Machine-learning estimates, not calculations

estimated r2SCAN gives Ni migration by the interstitial mechanism in HfO2 in Pca21 (polar orthorhombic, charge +1) a migration barrier of 1.7 eV.

ML-HSE06 predicts that Fe on Zn's site next to N on O's site in wurtzite ZnO has a binding energy with pair and constituents neutral of 1.52 eV.

ML-HSE06 predicts that C in place of one O atom next to F replacing an O atom in wurtzite BeO has a pair binding energy at total charge -1 of 2.09 eV.

ML-estimated HSE06 predicts that the Cl interstitial in the first coordination shell of one Ge atom in place of a host Ga atom in cubic GaAs (remark: shallow levels aren't counted) has a +2/0 level, VBM-referenced of 0.35 eV.

estimated r2SCAN gives Fe_int carrying total charge 0 in LiTaO3 in R3c (rhombohedral) a kinetic barrier to long-range diffusion of 0.74 eV.

ML-estimated DFT-HSE06 predicts that a defect pair of interstitial vanadium and interstitial vanadium in monoclinic ZrO$_{2}$ has a binding energy (positive if they attract) (between neutral defects) of 0.96 eV.

ML-estimated HSE06 predicts that the B-on-Ca substitution and the V_F defect on neighbouring sites in fluorite CaF2 has a Fermi-level-dependent binding energy at the conduction band's bottom of 0.63 eV.

estimated HSE06 gives migration of interstitial Ge in CdTe in F-43m (zinc-blende, charge +2) a hopping barrier for long-range diffusion of 0.77 eV.

surrogate HSE06 predicts that the Al_C-Te_C complex in cubic diamond (C) (remark: shallow levels aren't counted) has a ε(0/-1) above the valence band maximum of 4.37 eV.

surrogate r2SCAN predicts that F_Ta–V_Ta pair in TaN (WC-type) has a migration barrier of 3.8 eV.

surrogate r2SCAN gives the 0 state of substitutional Si on the Se sublattice diffusing with a Se vacancy in ZnSe (zinc-blende) a migration enthalpy of 1.83 eV.

ML-predicted HSE06 predicts that the first-neighbour pair formed by the Nb_Al substitutional defect and Ga at a site normally held by Al in α-Al2O3 in R-3c (remark: shallow levels aren't counted) has a +1/0 thermodynamic level (from VBM) of 5 eV.

ML-estimated HSE06 gives F occupying one Ge site with As on the Ge sublattice as its nearest neighbour in zinc-blende SiGe in F-43m (an ordered alloy) a binding energy, neutral complex from neutral partners of 1.18 eV.

estimated HSE06 gives interstitial Li and F at a site normally held by O side by side in rutile TiO2 (remark: shallow levels aren't counted) a charge transition level (+2/+1) below the conduction band minimum of 0.24 eV.

ML-HSE06 gives a nearest-neighbor pair of a Na interstitial and Pt at a Si site in 4H-SiC (remark: shallow levels aren't counted) a +1/0 level, VBM-referenced of 0.91 eV.

ML-estimated HSE06 gives As_O + V_O complex [+3] in MgO (rock-salt) a diffusion barrier of 2.87 eV.

ML-predicted r2SCAN predicts that P-site C with an adjacent P vacancy, q = -2 in zinc-blende GaP has an energy barrier for diffusion (excluding formation) of 2.63 eV.

estimated HSE06 gives interstitial Al beside substitutional Se on the N sublattice in wurtzite AlN a neutral binding energy of 1.58 eV.

ML-HSE06 predicts that a nearest-neighbor pair of an In_Zr substitution and boron at a zirconium site in HfZrO4 in Pc (an ordered alloy) has an energy released by the reaction B_Zr(+1) + In_Zr(-1) → B_Zr–In_Zr(0) of 1.06 eV.

surrogate HSE06 predicts that Sb occupying one Zn site immediately neighbouring Al on the Zn sublattice in zinc-blende ZnTe (remark: shallow levels aren't counted) has a location of ε(+1/0) above the valence band edge of 1.07 eV.

ML-HSE06 predicts that Mo at a site normally held by La with one H atom in an interstitial position as its nearest neighbour in hexagonal La2O3 in P-3m1 (remark: shallow levels aren't counted) has a location of ε(-3/-4) above the valence band edge of 5.09 eV.

surrogate r2SCAN predicts that Cl on As moving with a neighbouring V_As in charge state +3 in AlAs in F-43m (zinc-blende) has a migration energy of 2.43 eV.

surrogate HSE06 predicts that an extra Be atom between lattice sites with an extra Be atom between lattice sites as its nearest neighbour in wurtzite GaN has a charge-neutral pair binding energy of -0.05 eV.

surrogate HSE06 gives a nearest-neighbor pair of a C_i interstitial and substitutional germanium on the silicon sublattice in α-quartz SiO2 in P3221 a pair binding energy (Ge_Si(0) + C_i(-1) → Ge_Si–C_i(-1)) of 0.87 eV.